Surrogate-model predictions

## orthorhombic nickel monosilicide (001)/tetragonal molybdenum disilicide (001)
ML-r²SCAN+rVV10 results
work of separation: 2.91 J/m²

## orthorhombic strontium carbonate (001)/rhombohedral calcium carbonate (10-11)
ML-r²SCAN+rVV10 results
work of separation: 0.95 J/m²

## fcc palladium(111)/tetragonal Nb3Si2(100)
ML-r²SCAN+rVV10 results
work of separation: 4.49 J/m²

## D03 triiron aluminide (100)/hexagonal tungsten diselenide (0001)
ML-r²SCAN+rVV10 results
remark: this method failed a lab check: work of separation
work of separation: 1.2 J/m²

## Pnma Cr3C2(001) on Pmmn Cu3Al(021)
ML-r²SCAN+rVV10 results
work of separation: 3.72 J/m²

## M'-GdTaO4(001)/monoclinic HZO(102) [ferroelectric hafnia (210)]
ML-r²SCAN+rVV10 results
work of separation: 1.77 J/m²

## cubic holmium monotelluride (100)/orthorhombic YGe(001)
ML-r²SCAN+rVV10 results
work of separation: 1.11 J/m²

## 413 MAX phase AlTi4N3(0001)/hexagonal aluminum nitride (10-10)
ML-r²SCAN+rVV10 results
remark: this method failed a lab check: work of separation
work of separation: 3.64 J/m²

## Fm-3m Al(111) on P63/mmc Sr(10-10)
ML-r²SCAN+rVV10 results
work of separation: 1.44 J/m²

## orthorhombic zinc orthostannate (001) [spinel (100)]/stannite Cu2CdGeTe4(001)
ML-r²SCAN+rVV10 results
work of separation: 0.93 J/m²

## cubic iridium(110)/cubic cesium lead fluoride (110)
ML-r²SCAN+rVV10 results
remark: this method failed a lab check: work of separation
work of separation: 1.16 J/m²

## P42/mnm ZnF2(101) on P3121 Te(10-10)
ML-r²SCAN+rVV10 results
work of separation: 0.3 J/m²

## fcc aluminum(100)/palmierite-type strontium orthovanadate (0001)
ML-r²SCAN+rVV10 results
remark: this method failed a lab check: work of separation
work of separation: 0.64 J/m²

## P21/c MoO2(10-1) on Cmcm CaAg(111)
ML-r²SCAN+rVV10 results
work of separation: 1.97 J/m²

## Fm-3m Pd(110) on I4/mmm BaO2(001)
ML-r²SCAN+rVV10 results
remark: this method failed a lab check: work of separation
work of separation: 1.05 J/m²

## orthorhombic scandium monogermanide (111)/bcc sodium(110)
ML-r²SCAN+rVV10 results
work of separation: 0.86 J/m²